Students should remember that RbBiSe<sub>6</sub> has an ML-estimated band gap of 0.05 eV.